compound & space group & functional & electron Fröhlich coupling constant \\
\hline
Cd4Al6O12S & I-43m & ML-r²SCAN & 1.94 \\
K$_3$Na$_2$Lu$_3$Pb$_3$S$_{10}$ & No. 21 & ML-r²SCAN+rVV10 and r²SCAN & 2.12 \\
Sr$_2$NCl & No. 166 & ML-r²SCAN & 2.10 \\
AlGa$_3$Cl$_9$F$_3$ & No. 2 & ML-r²SCAN & 2.78 \\
AgIN$_2$Cl$_4$O$_2$ & No. 62 & ML-r²SCAN & 7.4 \\
MgB$_2$O$_4$ & No. 227 & ML-r²SCAN & 1.89 \\
LaErFeNi2S6 & P63/mcm & ML-r²SCAN & 1.56 \\
ordered Mg$_{0.25}$Cd$_{0.25}$Zn$_{0.5}$S & No. 121 & ML-r²SCAN & 0.65 \\
NaLuO$_2$ & No. 166 & ML-r²SCAN & 2.07 \\
BiGaO$_3$ & No. 161 & ML-r²SCAN & 1.79 \\
NaCuAlF$_6$ & No. 163 & ML-r²SCAN & 15.1 \\
Ba$_5$Al$_4$Te$_4$S$_7$ & No. 44 & ML-r²SCAN+rVV10 and r²SCAN & 1.82 \\
Cs$_2$B$_6$H$_6$ & No. 225 & ML-r²SCAN & 4.6 \\
Ca2Sc3Al2GaSe6 & P-1 & ML-r²SCAN & 1.07 \\
Ca6P3N & R-3 & ML-r²SCAN+rVV10 and r²SCAN & 0.92 \\
ordered Cs$_{1.5}$Na$_{0.5}$PO$_3$F & No. 164 & ML-r²SCAN & 3.9 \\
HgMg3Te4 & P-43m & ML-r²SCAN & 0.60 \\
Zn$_5$Se$_2$S$_2$O & No. 139 & ML-r²SCAN & 0.83 \\
Cs2CrO4 & Pnma & ML-r²SCAN & 13.3 \\
Li$_2$SrMg(PO$_4$)$_2$ & No. 147 & ML-r²SCAN & 2.75 \\
NaLa$_2$InSe$_6$ & No. 114 & ML-r²SCAN+rVV10 and r²SCAN & 1.61 \\
BO$_2$ & No. 139 & ML-r²SCAN & 1.74 \\
SrBr$_2$ & No. 62 & ML-r²SCAN+rVV10 and r²SCAN & 2.55 \\
KAsBr6 & R-3 & ML-r²SCAN & 1.79 \\